Within ML-r²SCAN, Sc3In3Ni13Hg15C2O33 (space group P-1) is found to have an ε∞ of 6.40. LiGdP2S6 (space group P-1) was studied in ML-r²SCAN, where its ε∞ equals 5.43. Fe2Sc4O9 (space group P-3c1) was studied in ML-r2SCAN+U and HSE06, where its ε∞ equals 4.49. Within ML-r²SCAN, Na2CaPaGa3P6 (space group P21/c) is found to have an ε∞ (r2SCAN) of 9.2.